Rough figures, taken from calculations and perturbed at random

When La hopping between interstitial positions in diamond-cubic carbon (charge state +3) is calculated with approximate hybrid DFT (HSE06) (remark: In r2SCAN, with 2 unpaired electrons, a form that isn't compact lies up to 1.6 eV below the one that the barrier counts from), the three-dimensional migration energy is 2.24 eV. When Ta hopping between interstitial positions in garnet Y3Al5O12 (charge state +5) is calculated with approximate hybrid DFT (HSE06) (remark: In r2SCAN a form with the displaced host atom further from the guest, or the host further rearranged, lies up to 0.5 eV below the lowest compact form), the three-dimensional migration energy is 2.42 eV. When Ge hopping between interstitial positions in rhombohedral lithium tantalate (charge state +4) is calculated with approximate hybrid DFT (HSE06), the three-dimensional migration energy is 2.6 eV. When Mo migration by the interstitial mechanism in CdTe in F-43m (zinc-blende, charge +1, unpaired electrons: 5) is calculated with approximate DFT (r2SCAN), the three-dimensional migration energy is 0.1 eV. When the Pd–vacancy pair moving on the Ni sublattice in nickel (Ni) is calculated with approximate DFT (r2SCAN), the three-dimensional migration energy is 1.22 eV. We ran approximate hybrid DFT (HSE06) on Sb hopping between interstitial positions in bixbyite yttrium(III) oxide (charge state +5) (remark: r2SCAN's barrier changed by -0.42 eV from the smaller supercell to the larger, so it may not be converged in the cell's size; In r2SCAN a form with the displaced host atom further from the guest, or the host further rearranged, lies up to 0.3 eV below the lowest compact form) and found that its three-dimensional migration energy is 1.54 eV. We ran approximate DFT (r2SCAN) on Ti hopping between interstitial positions in β-gallia (charge state +4) and found that its migration barrier height along [0 0 1] is 0.82 eV. When Mo migration by the interstitial mechanism in La2O3 in P-3m1 (hexagonal, charge +6) is calculated with approximate hybrid DFT (HSE06), the migration barrier within the (0 0 1) plane is 1.58 eV.